Surrogate-model predictions for materials that may not exist

We ran ML-r2SCAN on In2NpNa2Rb4H15 (Fm-3m) and found that its r2SCAN gap without the coupling is 1.03 eV.
When C11H11Zr3O2 (Cc) is calculated with ML-r2SCAN, the r2SCAN gap without the coupling is 1.83 eV.
We ran ML-r2SCAN on C10H8CdCl4N2 (P2_1/c) and found that its r2SCAN gap without the coupling is 3.59 eV.
We ran ML-r2SCAN on Sr3MgCl8 (I4/mmm) and found that its r2SCAN gap without the coupling is 5.77 eV.
We ran ML-r2SCAN on SnLiSbSe3 (P3m1) and found that its r2SCAN gap without the coupling is 0.61 eV.
We ran ML-r2SCAN on Nd2SiO4Se (Pbcm) (remark: 4f levels left out) and found that its r2SCAN gap without the coupling is 3.00 eV.
We ran ML-r2SCAN on SrScF5 (P212121) and found that its r2SCAN gap without the coupling is 7.29 eV.
We ran ML-r2SCAN on SrLiRbBr4 (P2_1/m) and found that its r2SCAN gap without the coupling is 4.95 eV.
We ran ML-r2SCAN on C11H11LaBr3O8 (P-1) and found that its r2SCAN gap without the coupling is 2.92 eV.
We ran ML-r2SCAN on Cd4Mg2Te3S3 (Imm2) and found that its r2SCAN gap without the coupling is 1.40 eV.
We ran ML-r2SCAN on In11H14O3S2 (Pmc21) and found that its r2SCAN gap without the coupling is 0.84 eV.
When Al2SrSiO3N2 (P2_12_12_1) is calculated with ML-r2SCAN, the r2SCAN gap without the coupling is 4.48 eV.